# Estimates from a network trained on simulations for known or invented materials (not calculations)

compound, method, remark, result
Bi2TeO6(010) [Cmce] covered by Ca3Ti2O7(110) [Cmc2_1], ML-r²SCAN+rVV10 with HSE06 band edges, -, valence band offset Ev(Ca3Ti2O7) − Ev(Bi2TeO6) -0.21 eV
Cu3VSe4(100) [P-43m] covered by AlGaAs2(100) [P-4m2] [zincblende (110)], ML-r²SCAN+rVV10 with HSE06 band edges, -, valence band offset Ev(AlGaAs2) − Ev(Cu3VSe4) 0.15 eV
AgGaO2(01-12) [R-3m] covered by MgO(100) [Fm-3m], ML-r²SCAN+rVV10 with HSE06 band edges, -, valence band offset Ev(MgO) − Ev(AgGaO2) -0.98 eV
Y2O3(110) [Ia-3] covered by Rb2S5(001) [P2_12_12_1], ML-r²SCAN+rVV10 with HSE06 band edges, -, valence band offset Ev(Rb2S5) − Ev(Y2O3) 1.17 eV
CdSe(10-10) [P6_3mc] covered by InGaAs2(100) [P-4m2] [zincblende (110)], ML-r²SCAN+rVV10 with HSE06 band edges, -, valence band offset Ev(InGaAs2) − Ev(CdSe) 0.93 eV
LiAlSi(110) [F-43m] covered by KPrS2(10-14) [R-3m], ML-r²SCAN+rVV10 with HSE06 band edges, 4f levels left out, valence band offset Ev(KPrS2) − Ev(LiAlSi) -2.43 eV
BaHCl(001) [P4/nmm] covered by Ga2Se3(010) [Cc], ML-r²SCAN+rVV10 with HSE06 band edges, -, valence band offset Ev(Ga2Se3) − Ev(BaHCl) 0.98 eV
SiB3(010) [Imma] covered by AlP(110) [F-43m], ML-r²SCAN+rVV10 with HSE06 band edges, -, valence band offset Ev(AlP) − Ev(SiB3) -0.21 eV
R-3 ZnSnF6(11-20) on Cmc21 Al4CO4(010), ML-r²SCAN+rVV10 with HSE06 band edges, -, valence band offset Ev(ZnSnF6) − Ev(Al4CO4) -3.07 eV
R-3m BaTiF6(10-10) on P-3m1 BaMg2P2(0001), ML-r²SCAN+rVV10 with HSE06 band edges, -, valence band offset Ev(BaTiF6) − Ev(BaMg2P2) -6.04 eV
BeO(10-10) [P6_3mc] covered by SnF3(100) [Fm-3m], ML-r²SCAN+rVV10 with HSE06 band edges, -, valence band offset Ev(SnF3) − Ev(BeO) 0.71 eV
BaO2(110) [I4/mmm] covered by RbLaS2(0001) [R-3m], ML-r²SCAN+rVV10 with HSE06 band edges, -, valence band offset Ev(RbLaS2) − Ev(BaO2) 1.42 eV